# Predictions of a model fitted to DFT for real and hypothetical materials (not first-principles results)

ML-r2SCAN shifted to the HSE06 gap + spin-orbit coupling predicts that the lead magnesium bromide Pb₂MgBr₆ (space group C2/m) has a refractive index n (λ = 589 nm) of 2.28. ML-r2SCAN+rVV10 shifted to the HSE06 gap predicts that the radium strontium sulfide Ra₂SrS₃ (space group P3̄m1) has a refractive index n (λ = 589 nm) of 2.18. ML-r2SCAN shifted to the HSE06 gap predicts that K2AgCd2F7 (space group I4/mmm) has a refractive index n (λ = 589 nm) of 1.52. ML-r2SCAN shifted to the HSE06 gap gives Y₂TeO₅ (space group C2/c) a refractive index n (λ = 589 nm) of 2.12. ML-r2SCAN+rVV10 shifted to the HSE06 gap gives ScAgBaTe₂Se (space group Cmcm) a refractive index n (λ = 589 nm) of 3.46. ML-r2SCAN shifted to the HSE06 gap + spin-orbit coupling predicts that GaCsPo₂ (space group I4/mcm) has a refractive index n (λ = 589 nm) of 3.39. ML-r2SCAN+rVV10 shifted to the HSE06 gap gives SnSeS (space group Pmm2) a refractive index n (λ = 589 nm) of 3.13. ML-r2SCAN shifted to the HSE06 gap gives the lithium magnesium ruthenium hydride LiMg₂RuH₇ (space group P6₃/mmc) a refractive index n (λ = 589 nm) of 2.02.